Task: estimate the ML-r2SCAN meta-GGA result for Hf4Mn6Al3Fe2Ni5 (I-4).
Answer: hydrostatic bulk modulus 128 GPa

Q: What does ML-r²SCAN+rVV10 give for Cu₉Se₈ (R3m, No. 160)?
A: The plasmonic quality −ε1/ε2 at 633 nm is 0.70.